Throughout this document, values are a machine-learned model's estimates of what the named functional would produce, not calculations or measurements. Some random noise has been added.

As for the Fe_i defect next to As occupying one Si site in silicon, the association energy (energy released on pairing, with all species neutral) with ML-predicted HSE06 comes out at about 0.18 eV.
Question: For the nearest-neighbour pair of Zn occupying one La site and the C-on-O substitution in La2O3, what is the pair binding energy (neutral charge states, negative if unbound) in ML-predicted HSE06? Answer: about 0.19 eV.
Here the best-site segregation energy (interface minus semiconductor interior) for the C_i defect at the plane of contact between RhGe and Si(001) (remark: an idealized interface) is given by ML-predicted r2SCAN as -1.9 eV.
Turning to zircon, ZrSiO4 in which a vacancy left by a missing O atom has captured one Cu atom in an interstitial position (remark: all defects neutral), the ML-predicted HSE06 defect-defect binding energy amounts to about 3.38 eV.
Here the relaxed separation work for Zr(0001) on bixbyite-type Sc2O3(110) with 1.2e15 Ti atoms per square centimetre where the two meet (remark: not checked against measurements) is given by ML-predicted r2SCAN as 2.3 J/m2.
The value we adopt for the ML-predicted HSE06 binding energy of the nearest-neighbour pair of the Pd interstitial and the N interstitial in Ge (Fd-3m) (remark: all defects neutral) is about 1.31 eV.
If you need the pair binding energy (neutral charge states, negative if unbound) for the first-neighbour pair formed by an added Mn atom on top of the layer and the N-on-Se substitution in monolayer MoSe2, ML-predicted HSE06 gives about 1.4 eV.
If you need the interstitial trapping energy for a single Ni interstitial attached to a vacancy decorated with one Bi on adjacent substitutional sites in Ge (remark: all defects neutral), ML-predicted HSE06 gives about 2.9 eV.
The value we adopt for the ML-predicted HSE06 incremental binding energy (separate cluster and interstitial minus the combined complex, all neutral) of an interstitial Fe atom bound to a vacant site bordered by four Ge in substitutional positions in silicon is 3.6 eV.
Modelling interstitial Al at an interface site in the LaSe/Si(111) stack (remark: an idealized interface) with ML-predicted r2SCAN, one finds that the best-site segregation energy is -2.41 eV.
The impurity-modified work of separation obtained with ML-predicted r2SCAN+rVV10 for the interface between Al(111) and Nb-ended NbB2(0001) (aluminium diboride structure) containing 2/3 ML of Cl (remark: this method has passed no lab check, and failed one on pairs that react) is 0.7 J/m².
